ML estimates for real and hypothetical materials:

film of In (101) on rock salt-type LiF (001) / ML-r2SCAN+rVV10 with HSE06 band edges / Schottky barrier to the conduction band: 5.87 eV